Estimates, from a fitted model

For each compound: ML-estimated band gap [eV]; ML-estimated Debye temperature [K]
LiCu$_3$Si$_2$O$_6$ = 3.21, 450
InAlCaSe$_4$ = 2.80, 220
K2SrSe2 = 3.21, 210
WFe$_2$Rb$_2$S$_6$ = 1.06, 200
As$_2$Se$_2$S = 1.90, 190
KAs5S8 = 2.18, 200
HoMn$_{0.27}$Cr$_{0.73}$O$_3$ = 2.26, 490
CCl$_{3.6}$I$_{0.4}$ = 3.85, 150
Mn$_{0.16}$TePb$_{0.84}$ = 0.45, 160
Gd0.9Sm0.1H3O3 = 5.63, 390
NbTl2AgSe4 = 1.66, 130
NaGa$_5$Ba$_3$Se$_7$S$_4$ = 2.93, 220
Tl0.06Cu1.94NiSnSe4 = 1.06, 230
HoLiSe$_2$ = 2.77, 250
Sr$_{0.7}$Ba$_{0.3}$S = 4.02, 290
TlVBaS$_3$ = 1.06, 190
GdKCs$_5$I$_9$ = 3.83, 100
ZnEr$_4$Ba$_3$GeS$_{12}$ = 2.84, 270
SiCa$_2$S$_4$ = 3.70, 350
RbLaGeS4 = 3.44, 210
Ag$_2$TlSbS$_3$ = 1.75, 140
HgAg$_2$GeTe$_4$ = 0.39, 150
ZnCu2Sn0.41Ge0.59S4 = 1.83, 330
AlH3NBr3 = 5.54, 170